Q: What does ML-r2SCAN meta-GGA give for amorphous SiTiLaOx (Si:Ti:La = 60:25:15) (remark: a learned potential made the glass)?
A: The static relative permittivity is 9.

Task: estimate the ML-r2SCAN meta-GGA result for amorphous Hf38Al35Si27 oxide (remark: a learned potential made the glass).
Answer: static relative permittivity 10

Q: What does ML-r2SCAN meta-GGA give for glassy SiO₂–TiO₂ (87 mol% SiO₂, 13 mol% TiO₂) (remark: a learned potential made the glass)?
A: The static relative permittivity is 4.5.

Task: estimate the ML-r2SCAN meta-GGA result for amorphous Si0.742C0.183N0.075:H (7 at.% H, 1.890 g/cc) (remark: a learned potential made the glass).
Answer: static relative permittivity 13

Q: What does ML-r2SCAN meta-GGA give for amorphous HfLuOx (Hf:Lu = 69:31) (remark: a learned potential made the glass)?
A: The static relative permittivity is 18.

Task: estimate the ML-r2SCAN meta-GGA result for amorphous ZrBiOx (Zr:Bi = 83:17) (remark: a learned potential made the glass).
Answer: static relative permittivity 25

Q: What does ML-r2SCAN meta-GGA give for amorphous Ge–Si–Sb–Se (25 at.% Ge, 30 at.% Si, 10 at.% Sb and 35 at.% Se) (remark: a learned potential made the glass)?
A: The static relative permittivity is 15.

Q: What does ML-r2SCAN meta-GGA give for amorphous La90Mo10 oxide (remark: a learned potential made the glass)?
A: The static relative permittivity is 25.

Q: What does ML-r2SCAN meta-GGA give for amorphous Ti64Cd25Sn11 oxide (remark: a learned potential made the glass)?
A: The static relative permittivity is 24.

Q: What does ML-r2SCAN meta-GGA give for amorphous AlSiTiHfOx (Al:Si:Ti:Hf = 44:31:14:11) (remark: a learned potential made the glass)?
A: The static relative permittivity is 9.

Q: What does ML-r2SCAN meta-GGA give for amorphous Si-Sr-O-N (cation ratio Si:Sr = 52:48, N/(N+O) = 0.16) (remark: a learned potential made the glass)?
A: The static relative permittivity is 10.

Task: estimate the ML-r2SCAN meta-GGA result for amorphous LaHfBaSiOx (La:Hf:Ba:Si = 56:33:6:5) (remark: a learned potential made the glass).
Answer: static relative permittivity 22